Machine-learning estimates, not calculations

We ran ML-estimated DFT-HSE06 on Al on Hf's site next to Lu on Hf's site in monoclinic HfO2 in P21/c (remark: shallow levels aren't counted) and found that its transition level above valence band (0/-2) is 1.43 eV.

When the gold-magnesium pair (Au(Si)–Mg(Si)) in 4H-SiC is calculated with ML-predicted DFT-HSE06 (remark: shallow levels aren't counted), the transition level above valence band (-1/-2) is 1.23 eV.

When the beryllium-chlorine pair (Be(B)–Clᵢ) in c-BN is calculated with surrogate DFT-HSE06 (remark: shallow levels aren't counted), the transition level above valence band (0/-1) is 4.67 eV.

We ran ML-predicted DFT-HSE06 on the nitrogen-oxygen pair (N(F)–Oᵢ) in fluorite CaF₂ (remark: shallow levels aren't counted) and found that its transition level above valence band (+3/+2) is 1.22 eV.